Machine-learning estimates, not calculations

compound	symmetry	system	theory	result
monoclinic ZrO$_{2}$	P2$_{1}$/c, no. 14	nearest-neighbor In$_\text{Zr}$–Nb$_\text{Zr}$ pair	ML-predicted HSE06 hybrid DFT	binding energy of the complex (In$_\text{Zr}$′ + Nb$_\text{Zr}$′ → (In$_\text{Zr}$-Nb$_\text{Zr}$)′′, positive if bound) -0.13 eV
Si-I	-	nearest-neighbor Ag$_\text{Si}$–Bi$_\text{Si}$ pair	ML-HSE06 hybrid DFT	binding energy of the complex (Ag$_\text{Si}^{×}$ + Bi$_\text{Si}^{•}$ → (Ag$_\text{Si}$-Bi$_\text{Si}$)$^{•}$, positive if bound) 0.38 eV
wurtzite ZnO	-	nearest-neighbor Zr$_\text{Zn}$–H$_\text{i}$ pair	ML-HSE06 hybrid DFT	binding energy of the complex (Fermi level at the conduction band minimum, positive if bound) -0.37 eV
ZnTe	F-43m, no. 216	nearest-neighbor Sc$_\text{Zn}$–Li$_\text{i}$ pair	ML-estimated HSE06 hybrid DFT	binding energy of the complex (Fermi level in the middle of the gap, positive if bound) -0.21 eV